Surrogate-model predictions

ML-predicted HSE06 predicts that Ti on Hf's site next to interstitial Cu in monoclinic HfO2 (space group P21/c) has a pairing energy (Ti$_{\mathrm{Hf}}$ (q = 0) + Cu$_{\mathrm{i}}$ (q = +1) → (Ti$_{\mathrm{Hf}}$–Cu$_{\mathrm{i}}$) (q = +1), > 0 is attractive) of 0.41 eV.

surrogate HSE06 gives F on C's site next to interstitial vanadium (V, which isn't a vacancy) in 4H-SiC (space group P63mc) a pairing energy (F$_{\mathrm{C}}$ (q = +1) + vanadium$_{\mathrm{i}}$ (q = 0) → (F$_{\mathrm{C}}$–vanadium$_{\mathrm{i}}$) (q = +1), > 0 is attractive) of 1.89 eV.

ML-predicted HSE06 predicts that the complex formed by the Li interstitial and the Cu interstitial in diamond cubic silicon has a pairing energy (Cu$_{\mathrm{i}}$ (q = +1) + Li$_{\mathrm{i}}$ (q = +1) → (Cu$_{\mathrm{i}}$–Li$_{\mathrm{i}}$) (q = +2), > 0 is attractive) of -0.23 eV.

ML-estimated HSE06 predicts that the complex formed by a vacant Al site and Te incorporated on the O sublattice in alpha-alumina (remark: shallow levels aren't counted) has a (+5/+4) level relative to the valence band maximum of 0.27 eV.